Estimates from a network trained on simulations (not calculations).

[ML-HSE06 with spin–orbit coupling] In0.0625Al0.875Ga0.0625N/In0.0625Al0.6875Ga0.25N heterostructure, strained to Al0.625Ga0.375N (0001) (remark: this method failed a lab check): E_c(In0.0625Al0.6875Ga0.25N) - E_c(In0.0625Al0.875Ga0.0625N) = -0.30 eV
[ML-HSE06 with spin–orbit coupling] Al0.875Ga0.125As0.75P0.25/ZnTe0.4375S0.5625 heterostructure, strained to GaAs (001) (remark: this method failed a lab check): E_c(ZnS0.5625Te0.4375) - E_c(Al0.875Ga0.125As0.75P0.25) = 0.23 eV